Machine-learning estimates, not calculations

the hexagonal LaSeF(0001)/hexagonal MoSe2(0001) interface was studied in ML-estimated r2SCAN+rVV10, where its work of separation equals 0.28 J m-2.
Within ML-estimated r2SCAN+rVV10, the β-WP2(010)/hexagonal Pt2B(0001) interface is found to have a work of separation of 2.37 J m-2.
Within ML-estimated r2SCAN+rVV10, the hexagonal Ti(0001)/cubic CsPbCl3(100) interface (remark: this method failed a lab check: work of separation) is found to have a work of separation of 2.14 J m-2.
Within ML-estimated r2SCAN+rVV10, the hexagonal Si3N4(0001)/rhombohedral KLaO2(0001) interface is found to have a work of separation of 1.27 J m-2.
the monoclinic Nb2Se3(10-1)/cubic ScS(100) interface was studied in ML-estimated r2SCAN+rVV10, where its work of separation equals 0.73 J m-2.
Within ML-estimated r2SCAN+rVV10, the rhombohedral Y2C(0001)/hexagonal Ti2InN(10-10) interface is found to have a work of separation of 1.36 J m-2.
P213 RuSi(100) on P42/mnm SnO2(100) was studied in ML-estimated r2SCAN+rVV10, where its work of separation equals 1.98 J m-2.
Within ML-estimated r2SCAN+rVV10, the rhombohedral B(10-11)/orthorhombic CsS(010) interface is found to have a work of separation of 1.18 J m-2.
the cubic Rb2Se(111)/orthorhombic Sr2Nb2O7(010) interface was studied in ML-estimated r2SCAN+rVV10, where its work of separation equals 0.34 J m-2.
Within ML-estimated r2SCAN+rVV10, the rock-salt PaN(100)/orthorhombic Ag2O3(010) interface (remark: this method failed a lab check: work of separation) is found to have a work of separation of 10.82 J m-2.
Within ML-estimated r2SCAN+rVV10, the cubic TiC(100)/tetragonal Nb3B2(110) interface is found to have a work of separation of 3.81 J m-2.
the cubic LuMg(110)/cubic TaN(100) interface was studied in ML-estimated r2SCAN+rVV10, where its work of separation equals 2.87 J m-2.
Within ML-estimated r2SCAN+rVV10, the bcc Na(110)/tetragonal TaAs(001) interface is found to have a work of separation of 1.16 J m-2.
Within ML-estimated r2SCAN+rVV10, the cubic ThN(111)/cubic SrS(100) interface (remark: this method failed a lab check: work of separation) is found to have a work of separation of 0.7 J m-2.
the cubic YH2(111)/TiO2(101) [I4_1/amd] interface was studied in ML-estimated r2SCAN+rVV10 (remark: this method failed a lab check: work of separation), where its work of separation equals 1.61 J m-2.
Within ML-estimated r2SCAN+rVV10, the tetragonal Nb4N5(100)/CsCl-type LiTl(100) interface is found to have a work of separation of 1.91 J m-2.